compound & space group & theory & remark & top optical phonon [cm-1] \\
\hline
Cs$_{2}$Zr$_{9}$Ru$_{12}$Al$_{5}$Sb$_{2}$ & P$\bar{4}$m2, no. 115 & ML-r2SCAN & without LO-TO splitting & 340 \\